# Learned estimates of DFT results (not simulated directly)

With ML-HSE06 + SOC, we obtain for AlN/AlGaAs (Al content 25%) (substrate: AlAs(110)) (remark: this method failed a lab check) a CBO (Al0.25Ga0.75As − AlN) of -0.76 eV.
Calculations on monoclinic C16H14 (No. 4) with ML-r2SCAN meta-GGA yield a direction-averaged coefficient of linear thermal expansion (CLTE) at 300 K of 24.6 ppm/K.
With ML-r2SCAN meta-GGA, we obtain for the CuAl/InGaP2(110) interface an interfacial energy γ of 0.92 J/m^2.
Calculations on the point defect Be_{i} in monoclinic Ba4Be3NiSn2Te12 (No. 9) with ML-HSE06 hybrid DFT (remark: further charges may be stable) yield a trap level Et − Ev (0/+1) of 0.94 eV.
Calculations on cubic Sr4B3Sb5O10 (No. 227) with ML-HSE06 hybrid DFT yield an electronic contribution to the dielectric constant of 5.22.
With ML-r2SCAN+rVV10 with HSE06 band edges, we obtain for the hexagonal PtSb(10-11)/SiO2(001) (P4_12_12) interface (remark: this method failed a lab check) an n-type Schottky barrier of 3.80 eV.
Calculations on the hexagonal InGaO3(11-20)/monoclinic LaTaO4(100) heterojunction with ML-r2SCAN+rVV10 with HSE06 band edges yield a VBO (InGaO3 − LaTaO4) of 0.31 eV.
With ML-r2SCAN meta-GGA, we obtain for the orthorhombic Pd6Cu5Si (110) surface (No. 65) a surface energy γ of 1.70 J/m^2.
Calculations on Sr0.5Pb0.5HfO3/KNbO3 (substrate: K0.5Na0.5NbO3(001)) with an ML model of a dielectric-dependent hybrid + SOC (remark: this method failed a lab check) yield a VBO (Sr0.5Pb0.5HfO3 − KNbO3) of 0.89 eV.
Calculations on TiSi2(010) (Fddd) grown on tetragonal ZnCN2(110) with ML-r2SCAN+rVV10 (remark: this method failed a lab check) yield a work of separation per unit area of 0.95 J/m^2.
With ML-r2SCAN with HSE06's shift, we obtain for a-Se-Ge-As (32 at.% Ge and 30 at.% As, balance Se) (remark: a learned potential made the glass; this method failed a lab check) a predicted optical gap E_opt from Tauc extrapolation of 0.98 eV.
With ML-r2SCAN meta-GGA, we obtain for rhombohedral Zr3Co8Pd (No. 160) an intraband plasma frequency of 2.42 eV.
With ML-r2SCAN+rVV10, we obtain for the tetragonal CsCdIn3 (001) surface (No. 107) an E_vac − EF of 2.10 eV.
Calculations on monoclinic Cs4HfZrBi2O9 (No. 15) with ML-r2SCAN+rVV10 yield a rigidity modulus of 24.1 GPa.
Calculations on the cubic Mn3AuI4 (221) surface (No. 215) with ML-r2SCAN+rVV10 yield a surface energy γ of 0.22 J/m^2.
With ML-r2SCAN meta-GGA, we obtain for monoclinic Mg5Al6O14 (No. 12) (remark: without LO-TO splitting) an ω_max(Γ) of 816 1/cm.
Calculations on cubic Na3NbTe4 (No. 215) with ML-r2SCAN meta-GGA yield an E_form of -0.77 eV/atom.
With ML-r2SCAN+rVV10, we obtain for triclinic ScTeI7 (No. 2) a bulk elastic modulus of 12.2 GPa.
With ML-HSE06+D3, we obtain for orthorhombic YIrSeO2 (No. 62) (remark: without LO-TO splitting) an ω_max(Γ) of 616 1/cm.
With ML-r2SCAN+rVV10 with HSE06 band edges, we obtain for the cubic NaF(100)/monoclinic Nb2O5(100) heterojunction a VBO (NaF − Nb2O5) of -1.54 eV.
Calculations on monoclinic Sc8ZnCoRu (No. 12) with ML-r2SCAN+rVV10 yield a bulk elastic modulus of 75 GPa.
With ML-r2SCAN meta-GGA, we obtain for the amorphous SiO2/Y3Au interface (remark: a learned potential made the glass; this method failed a lab check) an effective work function (EWF) of 3.23 eV.
Calculations on amorphous Se58Ni32Sn10 oxide with ML-r2SCAN+rVV10 (remark: a learned potential made the glass) yield a mass density ρm of 4.55 g/cm³.
Calculations on the CsCl-type NdZn(100)/tetragonal RuIn3(001) interface with ML-r2SCAN+rVV10 with HSE06 band edges (remark: this method failed a lab check; 4f levels left out) yield an n-type Schottky barrier of 0.30 eV.
Calculations on the Cl impurity in Ti at T = 600 K with ML-r2SCAN meta-GGA yield a ΔG_seg at grain boundaries of -0.38 eV.
Calculations on amorphous tungsten tin gallium oxide (W0.37Sn0.34Ga0.29O2.225) with ML-r2SCAN+rVV10 (remark: a learned potential made the glass) yield a mass density ρm of 5.93 g/cm³.
With ML-r2SCAN meta-GGA, we obtain for monoclinic La4InB3N8 (No. 3) an ε∞ (r2SCAN) of 6.41.
Calculations on a-S-Sb-Ge (40 at.% Sb and 18 at.% Ge, balance S) with ML-r2SCAN+rVV10 (remark: a learned potential made the glass) yield a mass density ρm of 4.47 g/cm³.
With an ML model of a dielectric-dependent hybrid + SOC, we obtain for CaZrO3/PbSnO3 (substrate: SrHf0.75Ti0.25O3(001)) (remark: this method failed a lab check) a VBO (CaZrO3 − PbSnO3) of -0.99 eV.
With ML-r2SCAN+rVV10, we obtain for Cd(0001) on Ta2C(01−12) (anti-CdI2 structure) (remark: this method failed a lab check) an interface separation energy of 2.52 J/m^2.
Calculations on monoclinic C2H10AlN (No. 14) (temperature: 300) with ML-r2SCAN+rVV10 yield a directionally averaged lattice thermal conductivity κl at 300 K for a monoisotopic composition (Peierls–Boltzmann equation, r2SCAN) of 1.56 W/m·K.
Calculations on Fm-3m SrCl2(111) on P42/mnm TiO2(110) with ML-r2SCAN+rVV10 with HSE06 band edges yield a VBO (SrCl2 − TiO2) of -0.03 eV.